Machine-learning estimates, not calculations

Task: estimate the estimated r2SCAN+rVV10 result for ScPd3(100) (Pm-3m)/Al(110) (Fm-3m).
Answer: work of separation per unit area 3.53 J/m2

Task: estimate the estimated r2SCAN+rVV10 result for PtCoO2(01-12) (R-3m)/CoGe2(110) (Cmce).
Answer: work of separation per unit area 2.25 J/m2